ML estimates for possibly hypothetical materials

[ML-r²SCAN and r²SCAN+rVV10] Ga2VSe4 in P-3m1: electronic permittivity = 7.42
[ML-r²SCAN+rVV10] orthorhombic ScYSe3 in Pnma: mean electron mass = 1.06 electron masses
[ML-r²SCAN] CuGa2–Ge(111) interface: interface energy = 0.60 J/m²
[ML-r²SCAN+rVV10 with HSE06 band edges] P-3m1 MgO2H2(0001) on Fm-3m BaS(100): valence offset (film less substrate) = -1.81 eV